Rough figures, taken from calculations and perturbed at random

At the approximate hybrid DFT (HSE06) level, La on Hf's site next to Ti on Hf's site in HfSiO4 (space group I41/amd) shows a binding energy (La_Hf[-1] + Ti_Hf[-2] → (La_Hf–Ti_Hf)[-3], energy cost of separating the pair) of -0.17 eV. According to approximate hybrid DFT (HSE06), the Sc_Si-Sc_Si complex in 4H-carborundum (space group P6_3mc) has a binding energy (Sc_Si[-1] + Sc_Si[-1] → (Sc_Si–Sc_Si)[-2], energy cost of separating the pair) of -0.41 eV.